crystal	symmetry	system	functional	remark	(+/0) donor level above the valence band [eV]
C5H5Br2N	Pca21	Br vacancy	ML-r2SCAN+rVV10 with HSE06 band edges	further charges may be stable	1.8
ordered CaTe0.2S0.8	C2/m	S-site vacancy (V_S)	ML-HSE06 hybrid DFT	further charges may be stable	1.9
BaSr2F6	I4/mmm	F-site vacancy (V_F)	ML-DD-RSH-CAM	further charges may be stable	8.8
Sn13Ge2C3	P1	C self-interstitial (C_i)	ML-HSE06 hybrid DFT	further charges may be stable	0.1
ScVO4	I41/a	Li interstitial defect (Li_i)	ML-HSE06 hybrid DFT	further charges may be stable	2.8
CuGa2AsSe2	I-4m2	Si on Ga's site	ML-r2SCAN with HSE06 band edges	further charges may be stable	0.9
AlV3O9	C2/c	substitutional N impurity at the O site (N_O)	ML-r2SCAN with HSE06 band edges	further charges may be stable	1.2
Ca2TiSnSi2O10	P-1	H interstitial defect (H_i)	ML-r2SCAN with HSE06 band edges	further charges may be stable	3.8